Estimated by a model fitted to DFT

crystal & symmetry & system & theory & remark & result \\
\hline
ZrO2 & P21/c & C interstitial carrying total charge 0, monoclinic & ML-estimated r2SCAN & - & hopping barrier for long-range diffusion 2.04 eV \\
w-AlN & - & O on N's site next to interstitial Li & ML-predicted HSE06 & - & binding energy (positive if they attract) (between neutral defects) 2 eV \\
Al2O3 & R-3c & vacancy-mediated Ni diffusion, corundum, on Al's site, paired with a vacancy of Al, charge 0 & ML-r2SCAN & - & migration barrier 2.83 eV \\
zinc-blende GaAs & - & complex of Si on the Ga site and interstitial Na & ML-HSE06 & - & binding energy (positive if they attract) (Si_Ga(+1) + Na_i(+1) → Si_Ga–Na_i(+2)) -0.37 eV \\
HfZrO4 & Pc & B_Zr-Zn_Hf pair, an ordered alloy & surrogate HSE06 & - & energy gain upon B_Zr(-1) + Zn_Hf(-2) → B_Zr–Zn_Hf(-3) 0.2 eV \\
SiGe, ordered as zinc blende (the real alloy is random) & - & F atom at an interstitial site next to interstitial Na & ML-predicted HSE06 & - & charge-conserving binding energy for F_i(-1) + Na_i(+1) → F_i–Na_i(0) 0.56 eV \\
wurtzite GaN & - & nearest-neighbor pair of an extra, interstitial O atom and P replacing a Ga atom & ML-estimated HSE06 & - & binding energy with the Fermi level at mid-gap 0.46 eV \\
C & Fd-3m & Si on the C site paired with a C_i interstitial & ML-estimated HSE06 & shallow levels aren't counted & -1/-2 thermodynamic level (from VBM) 4.59 eV \\
NiSi2 & Fm-3m & Pd migration by the vacancy mechanism, fluorite-type, on Si's site, paired with a vacancy of Si & ML-estimated r2SCAN & - & rate-limiting migration barrier 1.87 eV \\
rutile GeO2 & P42/mnm & Si-on-Ge substitution immediately neighbouring the Fe_Ge substitutional defect & surrogate HSE06 & shallow levels aren't counted & transition level above valence band (0/-1) 1.41 eV \\
BeO & - & F_O bound to a nearest-neighbour O vacancy in the +3 charge state, wurtzite & surrogate r2SCAN & - & hopping barrier for long-range diffusion 1.95 eV \\
fcc Pt & - & mobile interstitial H & ML-r2SCAN & - & rate-limiting migration barrier 0.7 eV \\
zinc-blende InP & F-43m & N on the P sublattice as a nearest neighbour of substitutional As on the P site & ML-predicted HSE06 & - & complex binding energy, As_P(0) + N_P(0) → As_P–N_P(0) 0.05 eV \\
rutile SnO2 & - & 1NN complex of substitutional Mg on the Sn site with Al occupying one Sn site & ML-estimated HSE06 & shallow levels aren't counted & +1/0 level relative to the VBM 0.41 eV \\
cubic Y2O3 & - & Nb on Y's site next to Sb on Y's site & surrogate HSE06 & shallow levels aren't counted & transition level below conduction band (+1/0) 1.57 eV \\
beta-SiC & - & B_Si substitution paired with a Cl atom occupying a C site & estimated HSE06 & - & neutral-state association energy 4.03 eV \\
bulk hexagonal BN & - & substitutional B on the N sublattice next to an Y_B substitution & ML-estimated HSE06 & - & charge-conserving binding energy for B_N(0) + Y_B(0) → B_N–Y_B(0) 0.98 eV \\
ZnTe & F-43m & mobile interstitial P carrying total charge -1, zinc-blende & ML-predicted r2SCAN & - & migration energy 0.62 eV \\
zinc-blende CdTe & - & Cl_Te-Ta_Cd complex & surrogate HSE06 & shallow levels aren't counted & ε(+2/+1) referenced to the valence band edge 1.42 eV \\
ferroelectric orthorhombic HfO2 & - & Sc_Hf substitutional defect and the Br-on-O substitution side by side & ML-estimated HSE06 & - & binding energy (positive if they attract) (Fermi level at the conduction band's bottom) 0.3 eV \\
bulk 2H-WS2 & - & nearest-neighbor pair of a Sr_W substitution and nitrogen at a sulfur site & ML-HSE06 & shallow levels aren't counted & location of ε(-1/-2) above the valence band edge 0.91 eV \\
GaSb & F-43m & migration of interstitial Sn, zinc-blende, charge +1 & ML-predicted HSE06 & - & energy barrier for diffusion (excluding formation) 0.96 eV \\
fluorite CeO2 & - & O on Ce's site next to Ti on Ce's site & estimated HSE06 & shallow levels aren't counted & ε(+3/+2) − E_V 0.63 eV \\
c-In2O3 & - & extra O atom between lattice sites in the first coordination shell of the In vacancy & ML-predicted HSE06 & shallow levels aren't counted & -1/-3 level relative to the VBM 2.53 eV \\